# Values estimated by a neural network for real and hypothetical materials

Task: estimate the ML-GGA-PBEsol result for cubic Ca₇CdIn₁₆O₃₂ [P4̄3m].
Answer: estimated band gap 1.74 eV